Surrogate-model predictions

[ML-estimated r2SCAN+rVV10] Be(0001)/Zr-ended SrZrO3(010) (orthorhombic perovskite type) (remark: this method failed a lab check: a work of adhesion's change between two substrates): ideal work of separation = 1.22 J m⁻²
[ML-estimated r2SCAN+rVV10] MoC(11-20) grown on YCuS2(100) (remark: this method failed a lab check: work of separation): ideal work of separation = 1.56 J m⁻²
[ML-estimated r2SCAN+rVV10] Ti8C5(01-12) grown on RuAl(100): ideal work of separation = 6.52 J m⁻²
[ML-estimated r2SCAN+rVV10] RuAs2(010) grown on V2O5(001): ideal work of separation = 0.8 J m⁻²
[ML-estimated r2SCAN+rVV10] Nb5B6(010) grown on BaZrO3(100) (remark: this method failed a lab check: work of separation): ideal work of separation = 2.06 J m⁻²
[ML-estimated r2SCAN+rVV10] Ta(100) grown on BaSnF6(10-10) (remark: this method failed a lab check: work of separation): ideal work of separation = 2.25 J m⁻²
[ML-estimated r2SCAN+rVV10] ferroelectric orthorhombic HfO2(100) grown on BaGeF6(10-10): ideal work of separation = 0.75 J m⁻²
[ML-estimated r2SCAN+rVV10] Nb5B6(010) grown on Ru(0001): ideal work of separation = 5.09 J m⁻²
[ML-estimated r2SCAN+rVV10] VTc(110) grown on ZrOS(110) (remark: this method failed a lab check: work of separation): ideal work of separation = 2.26 J m⁻²
[ML-estimated r2SCAN+rVV10] P63/mcm Y5Ge3(0001) on Fm-3m Au(111): ideal work of separation = 3.13 J m⁻²
[ML-estimated r2SCAN+rVV10] Nb3Ge(110) grown on YIr2(110): ideal work of separation = 6.29 J m⁻²
[ML-estimated r2SCAN+rVV10] Pnma NiGe(101) on I4/mmm TiGa3(112): ideal work of separation = 2.69 J m⁻²
[ML-estimated r2SCAN+rVV10] SrSb2O6(10-11) grown on TeO3(01-12): ideal work of separation = 1.68 J m⁻²
[ML-estimated r2SCAN+rVV10] I4/mmm Pr2O2Te(101) on R-3m RbLuO2(0001): ideal work of separation = 0.5 J m⁻²
[ML-estimated r2SCAN+rVV10] Au(111) on GeO2(101) (rutile structure) (remark: this method failed a lab check: a work of adhesion's change between two substrates): ideal work of separation = 0.75 J m⁻²
[ML-estimated r2SCAN+rVV10] BiF3(010) grown on Bi2O3(010): ideal work of separation = 0.38 J m⁻²
[ML-estimated r2SCAN+rVV10] Pt2Ge3(100) grown on ZrSiO4(100) (remark: this method failed a lab check: work of separation): ideal work of separation = 0.97 J m⁻²
[ML-estimated r2SCAN+rVV10] F-43m CdSe(110) on R-3m RbSmSe2(0001): ideal work of separation = 0.25 J m⁻²
[ML-estimated r2SCAN+rVV10] C2/m Ni3Sn4(001) on Fm-3m ScSe(100): ideal work of separation = 1.31 J m⁻²
[ML-estimated r2SCAN+rVV10] Ag2ZnSnS4(001) grown on ZnAl2Se4(001): ideal work of separation = 0.95 J m⁻²
[ML-estimated r2SCAN+rVV10] CoSn(10-10) grown on PdHg(101): ideal work of separation = 2.36 J m⁻²
[ML-estimated r2SCAN+rVV10] Ag(111) grown on Sr2ZnN2(001) (remark: this method failed a lab check: work of separation): ideal work of separation = 0.83 J m⁻²
[ML-estimated r2SCAN+rVV10] Cmcm V2B3(111) on R-3m Bi3Se4(0001): ideal work of separation = 1.53 J m⁻²
[ML-estimated r2SCAN+rVV10] Nb(100) grown on Ta2C(0001): ideal work of separation = 4.61 J m⁻²